Approximate values from a learned model for real and hypothetical materials:

Li$_2$SeO$_4$ (Fddd); ML-r2SCAN; static k value 6.35
SnSe$_5$ (P2/m), (11$\bar{1}$) surface; ML-r²SCAN+rVV10; surface energy γ 0.23 J m-2
Ir$_7$Ti$_4$Si$_6$ (Im$\bar{3}$m); ML-r2SCAN; E$_f$ -0.93 eV/atom
VLi$_3$O$_4$ (I$\bar{4}$2m); ML-r2SCAN; high-frequency dielectric constant ε$_∞$ (r2SCAN) 3.09